Surrogate-model predictions

## Mo₃Te₄(101̄1) [R3̄] on HoRh(110) [Pm3̄m]
ML-predicted r²SCAN+rVV10 results
W_sep: 1.87 J/m²